Estimated by a model fitted to DFT

formula & method & remark & result \\
\hline
Pm-3m TbZn(100) on Pm-3m YPt3(100) & estimated r2SCAN+rVV10 & - & work of interfacial separation 4.41 J/m² \\
V$_3$Sn(100)/LaPb$_3$(111) & estimated r2SCAN+rVV10 & - & work of interfacial separation 1.93 J/m² \\
Cu(100)/Na(100) & estimated r2SCAN+rVV10 & - & work of interfacial separation 1.16 J/m² \\
6H SiC(0001)A/MgCl$_2$(0001) & estimated r2SCAN+rVV10 & - & work of interfacial separation 0.23 J/m² \\
P63/mmc Hf(0001) on P63/mmc ZrNi3(10-11) & estimated r2SCAN+rVV10 & - & work of interfacial separation 5.21 J/m² \\
Pt$_3$Si(110)/La$_2$O$_2$Se(0001) & estimated r2SCAN+rVV10 & this method failed a lab check: work of separation & work of interfacial separation 1.47 J/m² \\
Li(110)/Ba$_3$MgNb$_2$O$_9$(11-20) & estimated r2SCAN+rVV10 & this method failed a lab check: work of separation & work of interfacial separation 1.36 J/m² \\
Zr$_2$Se(100)/LuMg(110) & estimated r2SCAN+rVV10 & - & work of interfacial separation 1.93 J/m² \\
film of Al$_3$Sc(111) on Si-terminated A15-structured V$_3$Si(111) & estimated r2SCAN+rVV10 & this method has passed no lab check, and failed one on pairs that react & work of separation (WoS) 2.88 J/m² \\
Cr$_2$AlC(0001)/NaScO$_2$(0001) & estimated r2SCAN+rVV10 & this method failed a lab check: work of separation & work of interfacial separation 0.7 J/m² \\
GaGeTe(0001)/trigonal La$_2$O$_3$(01-11) & estimated r2SCAN+rVV10 & - & work of interfacial separation 0.38 J/m² \\
Pt$_5$Se$_4$(001)/ZrGeTe$_4$(010) & estimated r2SCAN+rVV10 & this method failed a lab check: work of separation & work of interfacial separation 0.41 J/m² \\
Nb$_3$Pt(100)/YGe(010) & estimated r2SCAN+rVV10 & - & work of interfacial separation 3.32 J/m² \\
Ta$_2$Si(101)/TaMoN(001) & estimated r2SCAN+rVV10 & - & work of interfacial separation 2.82 J/m² \\
Ir(001) on Mo2B(101) (CuAl2 structure) & estimated r2SCAN+rVV10 & this method has passed no lab check, and failed one on pairs that react & work of separation (WoS) 6.04 J/m² \\
Rh(111) on ZnF2(110) (rutile structure) & estimated r2SCAN+rVV10 & this method failed a lab check: a work of adhesion's change between two substrates & work of separation (WoS) 0.77 J/m² \\
Pt$_2$Ge(10-10)/Ir(111) & estimated r2SCAN+rVV10 & - & work of interfacial separation 3.76 J/m² \\
TiSi$_2$(001) (Fddd)/Ni$_2$B(101) & estimated r2SCAN+rVV10 & - & work of interfacial separation 3.94 J/m² \\
I4/mmm Sr2TiO4(001) on I41/a CaWO4(001) & estimated r2SCAN+rVV10 & - & work of interfacial separation 0.77 J/m² \\
TaMoN(001)/FeNi$_3$(100) & estimated r2SCAN+rVV10 & - & work of interfacial separation 2.88 J/m² \\
R-3m Bi4Se3(0001) on Fddd TiSi2(010) & estimated r2SCAN+rVV10 & - & work of interfacial separation 0.79 J/m² \\
Pm-3m CsPbCl3(110) on I-42d CuInS2(110) & estimated r2SCAN+rVV10 & - & work of interfacial separation 0.41 J/m² \\
FeAl$_3$Si$_2$(001)/V$_3$B$_4$(001) & estimated r2SCAN+rVV10 & - & work of interfacial separation 4.54 J/m² \\
Pm-3m YbIn(110) on Im-3m W(110) & estimated r2SCAN+rVV10 & - & work of interfacial separation 3.04 J/m² \\
film of Au(001) on rhombohedral oxyfluoride-structured YOF(0001) & estimated r2SCAN+rVV10 & this method failed a lab check: a work of adhesion's change between two substrates & work of separation (WoS) 0.47 J/m² \\
Ag(100)/Zr(10-10) & estimated r2SCAN+rVV10 & - & work of interfacial separation 2.69 J/m² \\
SnO$_2$(100)/K$_2$SiF$_6$(110) & estimated r2SCAN+rVV10 & - & work of interfacial separation 0.34 J/m² \\
P63mc MgTe(10-10) on P63/mmc SrAgP(10-12) & estimated r2SCAN+rVV10 & - & work of interfacial separation 0.84 J/m² \\
CoAl(110)/BaSrTi$_2$O$_6$(100) [perovskite (110)] & estimated r2SCAN+rVV10 & this method failed a lab check: work of separation & work of interfacial separation 1.36 J/m² \\
Hf$_5$Si$_3$(0001)/TlBiTe$_2$(0001) & estimated r2SCAN+rVV10 & this method failed a lab check: work of separation & work of interfacial separation 1.53 J/m² \\
RbBr(110)/BaAgSb(10-10) & estimated r2SCAN+rVV10 & - & work of interfacial separation 0.41 J/m² \\
Pnma IrSi(011) on R-3m RbSmS2(0001) & estimated r2SCAN+rVV10 & this method failed a lab check: work of separation & work of interfacial separation 0.35 J/m² \\